Machine-learning estimates, not calculations

ML-r2SCAN+rVV10 predicts that F-43m BeTe(110)/Fm-3m Rb2Se(110) has an interface separation energy of 0.58 J/m².
ML-r2SCAN+rVV10 predicts that Fm-3m CaO(100)/R-3c IrF3(10-14) has an interface separation energy of 1.76 J/m².